# Approximate values from a learned model

[ML-DFT-r2SCAN] interface between AlTa and amorphous Al2O3 (remark: a learned potential made the glass; this method failed a lab check): effective work function = 3.75 eV